Estimates, from a fitted model

For each compound: ML-estimated highest phonon frequency [wavenumbers]; ML-estimated shear modulus G [GPa]
PrTaO<sub>4</sub> = 816 71
KTe<sub>4</sub>As = 226 8.2
La2Ga4O9 = 786 56
BeNb<sub>2</sub>S<sub>6</sub> = 611 23.6
K<sub>2</sub>PbI<sub>2</sub>O<sub>8</sub> = 755 15.2
Rb<sub>0.6</sub>Cs<sub>0.4</sub>NbGe<sub>3</sub>O<sub>9</sub> = 994 37.7
BeAl<sub>1.9917</sub>Se<sub>0.0054</sub>Cr<sub>0.0013</sub>Fe<sub>0.0016</sub>O<sub>4</sub> = 904 160
Lu<sub>0.96</sub>Sc<sub>0.04</sub>F<sub>1.96</sub>N<sub>0.02</sub> = 508 35.9
CsNa<sub>2</sub>P [Pmmn] = 219 8.9
NbPtTe4 = 233 23.7
Mg<sub>4</sub>Se<sub>3</sub>O<sub>10</sub> = 848 45.1
S4SnW = 438 22.9
Na<sub>2</sub>PtN<sub>2</sub> = 806 37.0
Ba<sub>0.54</sub>SrAl<sub>4</sub>Zn<sub>0.46</sub>O<sub>8</sub> = 954 48.1
Zn2FeH6 = 1967 40.2
As<sub>2</sub>Mo<sub>0.9</sub>Ru<sub>0.1</sub>O<sub>7</sub> = 1012 24.9
BaC<sub>2</sub>S = 1615 19.3
Eu<sub>2</sub>MnPtO<sub>6</sub> = 629 59
Pt<sub>3</sub>Se<sub>4</sub> = 228 33.4
Mg<sub>2</sub>AsO<sub>4</sub> [Fd-3m] = 805 80
CaGe<sub>2</sub>(BO<sub>4</sub>)<sub>2</sub> [Pnma] = 1132 59
BaTl<sub>2</sub>Se<sub>4</sub> = 220 12.3
LiPtO<sub>2</sub> = 610 44.9
TmYb<sub>2</sub>BrO<sub>4</sub> = 610 47.3